crystal & functional & remark & result \\
\hline
Al0.3125Ga0.6875As0.75Sb0.25/In0.6875Al0.3125P on GaAs0.1875P0.8125(001) & ML-HSE06 + spin-orbit coupling & this method failed a lab check & conduction-band edge of In$_{0.6875}$Al$_{0.3125}$P above that of Al$_{0.3125}$Ga$_{0.6875}$As$_{0.75}$Sb$_{0.25}$ -0.12 eV \\
HgCdSe (Hg fraction 0.6875)/AlGaSb (Al fraction 0.6875) heterostructure, coherently strained to (001)-oriented GaSb & ML-HSE06 + spin-orbit coupling & this method failed a lab check & conduction-band edge of Al$_{0.6875}$Ga$_{0.3125}$Sb above that of Hg$_{0.6875}$Cd$_{0.3125}$Se 1.67 eV \\